Estimates, from a fitted model

# ML-estimated band gap energy [electronvolts]; ML-estimated bulk modulus K [GPa]; ML-estimated formation enthalpy [eV/at.]; ML-estimated Debye temperature [K]; ML-estimated thermal conductivity [W/(cm K)]
BaK2SnS4 3.30, 23.7, -1.45, 206, 0.011
Ca0.9Cu0.1MgF4 6.10, 82, -3.93, 505, 0.034
Na2ZnSnO4 3.53, 88, -1.92, 413, 0.045
Pd0.39Cu0.61Cl2 1.80, 18.6, -0.71, 172, 0.020
Li4GeSe4 2.57, 29.5, -1.08, 256, 0.020
K2SI6 (P21/c) 1.56, 13.7, -0.64, 117, 0.0061
NaSc0.4Fe0.6Sb2O7 2.71, 161, -1.95, 529, 0.046
Er0.2Pr0.8VO4 3.31, 114, -3.14, 389, 0.051
SrCeSe3 1.64, 51, -2.08, 217, 0.012
Ba3Bi1.92Pr0.08TeO9 2.37, 103, -2.14, 305, 0.010
Ba4O3 0.97, 37.2, -2.39, 174, 0.023
Ga3BC3 2.09, 134, 0.09, 567, 0.10
LuTlS2 1.94, 52, -1.63, 205, 0.014
Ni0.75Zn0.25S 0.91, 99, -0.55, 339, 0.076
monoclinic WOBr2 (C2/m) 1.46, 32.8, -1.16, 168, 0.035
La3Tm4Mo4BrO22 3.23, 104, -3.05, 342, 0.020
CaAg6GeTe2S4 1.24, 46.7, -0.48, 174, 0.0022
Sr2ErVO6 2.69, 122, -3.28, 430, 0.026
SrBeSnSe4 2.11, 34.2, -1.10, 217, 0.010
BaAl2GeS6 3.53, 38.4, -1.37, 292, 0.010
BaAg2SiSe4 1.79, 42.3, -0.90, 178, 0.0047
BaMnSe3 0.84, 41.0, -1.30, 196, 0.0078
GaRhSeS2 1.49, 64, -0.71, 274, 0.044
Zn3Sb2O7 3.30, 126, -1.70, 404, 0.030
Ba2Ge0.85Sn0.15S2Se2 2.51, 32.6, -1.64, 196, 0.008
AgHgGaS3 1.92, 57, -0.49, 205, 0.0051
Cs3Sb3TeMo6O26 2.80, 39.5, -1.89, 247, 0.011
orthorhombic SrHf0.98Ti0.02O3 (Pbam) 5.54, 158, -3.70, 475, 0.045
Ba3LaScSe6 1.94, 45.5, -2.21, 212, 0.0069
Ir1.94Au0.06F6 2.19, 55, -1.34, 234, 0.046
Ba4Bi6O13 2.69, 37.0, -1.93, 206, 0.012
I2.95Br0.05F 1.51, 9.8, -0.52, 113, 0.0061